Every entry in this file is a machine-learned estimate of what the listed functional would return, not a calculated or measured result. Some random noise has been added.

Evaluating the association energy (> 0 is attractive) for neutral pair from neutral constituents for the Si_{Zr}-V_{Zr} associate in ordered Hf0.5Zr0.5O2 (#7, alloy in an ordered configuration) with ML-predicted HSE06 hybrid DFT gives 1.0 eV.
When the Li-C pair (Li$_\text{i}$–C$_\text{i}$) in indium phosphide InP is treated with ML-predicted HSE06 hybrid DFT, the pair binding energy (neutral defects, positive if bound) is 1.2 eV.
We consider Cu_Si-Sn_Si in Si-I, for which the ML-predicted HSE06 hybrid DFT binding energy of the complex (neutral defects, positive if bound) is 0.3 eV.
[ML-predicted r2SCAN+rVV10] The relaxed separation work for an overlayer of Ni(111) on LaOBr(001) (matlockite type) with S at an areal density of 10.5 nm^-2 at the buried interface (remark: this method failed a lab check: a work of adhesion's change between two substrates) is 0.26 J/m².
The ML-predicted HSE06 hybrid DFT data give the binding energy (neutral pair from neutral constituents, energy released on pairing) for interstitial Cl next to interstitial Hf in diamond-cubic Ge (Fd-3m) as 0.7 eV.
In the case of a nearest-neighbor Al<sub>Hf</sub>–Hf<sub>i</sub> pair in m-HfO<sub>2</sub>, the binding energy (positive if they attract) (between neutral defects) from ML-predicted HSE06 hybrid DFT is 6.4 eV.
Based on ML-predicted HSE06 hybrid DFT, the binding energy (positive if they attract) (between neutral defects) for a Hf–Cd defect pair (Hf_i–Cd_Zn) in zinc monoxide is estimated at about 0.77 eV.
The ML-predicted r2SCAN meta-GGA segregation energy (energy change on moving the dopant from inside the semiconductor to its most stable interface site) for the Rh2Sn (relaxed from COD 1522864)/Ge(100) interface with interstitial Cu (remark: an idealized interface) is about -1.35 eV.
Note that the ML-predicted HSE06 hybrid DFT binding energy (positive if they attract) (between neutral defects) for the hafnium–hydrogen complex (Hf_i–H_Si) in zinc-blende Si0.5Ge0.5 (alloy in an ordered configuration) is 2.8 eV.
